{"formula": "Nb2Bi3SbO12", "sg": "I4_1/amd, tetragonal", "xc": "ML-DFT (r2SCAN)", "electronic permittivity": 5.88}
{"formula": "NiTe2/PtSe2 monolayer contact", "xc": "ML-r2SCAN+rVV10 with HSE06 band edges", "remark": "this method failed a lab check", "electron barrier [eV]": 0.68}
{"formula": "TiAl5", "sg": "R-3c", "case": "(10-14) surface", "xc": "ML-DFT (r2SCAN)", "work function [eV]": 4.17}
{"formula": "CrMoSe2", "sg": "R-3m, rhombohedral", "xc": "ML-r2SCAN+rVV10", "remark": "without LO-TO splitting", "top optical phonon [cm⁻¹]": 267}
{"formula": "Rb3K(SeO3)2", "sg": "P-3m1", "xc": "ML-DFT (r2SCAN)", "bulk modulus [GPa]": 28.1}
{"formula": "CaZr2TeO8", "sg": "Cmmm, orthorhombic", "case": "substitutional arsenic impurity at the tellurium site", "xc": "ML-r2SCAN with HSE06 band edges", "remark": "further charges may be stable", "transition level above valence band (0/-1) [eV]": 1.14}
{"formula": "Na5NdS4", "sg": "C2/m", "case": "(100) surface", "xc": "ML-DFT (r2SCAN)", "surface energy [J/m²]": 0.38}
{"formula": "Mo (110)/Bi2O3 (−101) stack", "xc": "ML-r2SCAN+rVV10", "remark": "this method failed a lab check", "work of separation [J/m²]": 2.07}
{"formula": "Ga(010) on ZnAl2O4(001) (spinel structure)", "xc": "ML-r2SCAN+rVV10", "remark": "this method failed a lab check", "work of separation [J/m²]": 0.63}
{"formula": "a-Ge50S39In11", "xc": "ML-r2SCAN+rVV10", "remark": "a learned potential made the glass", "formation energy [eV/atom]": -0.16}
{"formula": "Zn2PtSi3", "sg": "P6/mmm, hexagonal", "case": "Pt–Si antisite pair, charge: 0", "xc": "ML-DFT (r2SCAN)", "energy to exchange two nearby atoms [eV]": 0.79}
{"formula": "Ba4Ag9PbAuO12", "sg": "Cm", "xc": "ML-hybrid DFT (HSE06)", "estimated band gap [eV]": 1.69}
{"formula": "GaN/a-Ti0.7Al0.3O1.85 interface", "xc": "ML-r2SCAN with hybrid band edges", "remark": "a learned potential made the glass; this method failed a lab check", "electron barrier [eV]": 0.94}
{"formula": "Fe78Si13Ni9 amorphous alloy", "xc": "ML-DFT (r2SCAN)", "remark": "a learned potential made the glass", "density [g/cm³]": 7.34}
{"formula": "interface of β-Al0.75Ga1.25O3 with β-Al0.75In0.5Ga0.75O3 (substrate: β-Ga2O3(010))", "xc": "an ML model of a dielectric-dependent hybrid + spin-orbit coupling", "remark": "this method failed a lab check", "electron barrier from the first layer into the second [eV]": -0.82}
{"formula": "Ti (10-11)/MoS2 monolayer contact", "xc": "ML-r2SCAN+rVV10", "unrelaxed work of separation [J/m²]": 3.86}
{"formula": "C8H10CuN4O6", "sg": "P-1, triclinic", "case": "copper-site vacancy", "xc": "ML-r2SCAN with HSE06 band edges", "remark": "further charges may be stable", "transition level above valence band (0/-1) [eV]": 2.21}
{"formula": "Ag2ScRuO5", "sg": "I4mm", "xc": "ML-r2SCANh", "energy of formation [eV per atom]": -1.46}
{"formula": "GaAlSb2", "sg": "I-42d, tetragonal", "case": "antimony-on-gallium antisite defect", "xc": "ML-DD-RSH-CAM", "remark": "further charges may be stable", "transition level above valence band (+1/0) [eV]": 0.90}
{"formula": "TlCuPTeSe2 (10-1) surface", "sg": "P2_1/c, monoclinic", "xc": "ML-DFT (r2SCAN)", "surface energy [J/m²]": 0.13}
{"formula": "bilayer LiF(Rb2O)2", "xc": "ML-r2SCAN+rVV10", "remark": "this method failed a lab check", "work of separation [J/m²]": 0.362}
{"formula": "Na5CrBr2Cl6", "sg": "Cmmm, orthorhombic", "xc": "ML-r2SCAN+U", "hole mass [m_e]": 5.0}
{"formula": "Rb4Zn7Sn6As10", "sg": "R3c, rhombohedral", "case": "temperature: 300", "xc": "ML-DFT (r2SCAN)", "mean lattice thermal conductivity with one isotope of each element at 300 K by the Boltzmann equation in r2SCAN [W/(m K)]": 0.84}
{"formula": "F-43m ZnSe (110)/C2/m SrBi2O4 (100) interface", "xc": "ML-r2SCAN+rVV10 with HSE06 band edges", "valence offset (film less substrate) [eV]": 1.01}
{"formula": "P6_3/mmc Zr3Al3C5 (0001) deposited on P-3m1 MgI2 (0001)", "xc": "ML-r2SCAN+rVV10 with HSE06 band edges", "remark": "this method failed a lab check", "electron barrier [eV]": 0.37}
{"formula": "a-B2O3–MgO–In2O3–SnO2 (28.8 mol% B2O3, 43.2 mol% MgO, 15.1 mol% In2O3, 12.9 mol% SnO2)", "xc": "ML-DFT (r2SCAN)", "remark": "a learned potential made the glass", "static dielectric constant": 9.5}
{"formula": "Sr2Pt3Ge5", "sg": "Cmc21", "xc": "ML-DFT (r2SCAN)", "shear modulus [GPa]": 42.8}
{"formula": "Rb2AgInCl6", "sg": "P2_1/c, monoclinic", "xc": "ML-r2SCAN+rVV10", "hole mass [m_e]": 1.01}
{"formula": "Sr3InAs3", "sg": "Pnma, orthorhombic", "case": "substitutional silicon impurity at the arsenic site", "xc": "ML-hybrid DFT (HSE06)", "remark": "further charges may be stable", "transition level above valence band (0/-1) [eV]": 0.40}
{"formula": "CsFe2Cl8", "sg": "C2/m", "xc": "ML-hybrid DFT (HSE06)", "estimated band gap [eV]": 0.04}
{"formula": "a-Ge0.8H0.2 (2.144 g/cm3)", "xc": "ML-DFT (r2SCAN)", "remark": "a learned potential made the glass", "static dielectric constant": 19.2}
{"formula": "Y7ScZn8Bi8As16", "sg": "P3m1, trigonal", "xc": "ML-hybrid DFT (HSE06)", "estimated band gap [eV]": 0.00}